Surrogate-model predictions

With ML-r2SCAN+rVV10, we obtain for Pm-3n Nb3Pt(111) on P-3m1 PtTe2(0001) a work of separation (WoS) of 2.68 J/m^2. With ML-r2SCAN+rVV10, we obtain for the Ga(010)–C(0001) (graphite type) interface (remark: this method failed its lab check) an interfacial cleavage energy of 0.28 J/m^2. With ML-r2SCAN+rVV10, we obtain for a film of YMg(111) [Pm-3m] on BaPd(010) [Cmcm] a work of separation (WoS) of 1.49 J/m^2. Calculations on the K(110)–Mg-ended cubic perovskite-structured KMgF₃(001) interface with ML-r2SCAN+rVV10 (remark: this method failed a lab check: a work of adhesion's change between two substrates) yield an interfacial cleavage energy of 0.32 J/m^2. Calculations on a film of ZrSiSe(001) [P4/nmm] on Ga(100) [Cmce] with ML-r2SCAN+rVV10 yield a work of separation (WoS) of 0.48 J/m^2. With ML-r2SCAN+rVV10, we obtain for the Sr(111)–olivine-structured BeAl₂O₄(101) interface (remark: this method failed a lab check: a work of adhesion's change between two substrates) an interfacial cleavage energy of 1.36 J/m^2. With ML-r2SCAN+rVV10, we obtain for a film of SrNbO₃(010) [Pnma] on AlP(110) [F-43m] (remark: this method failed a lab check: work of separation) a work of separation (WoS) of 1.33 J/m^2. Calculations on a film of ZrAl₃(101) [I4/mmm] on Mo₃B₂(201) [P4/mbm] with ML-r2SCAN+rVV10 yield a work of separation (WoS) of 3.59 J/m^2.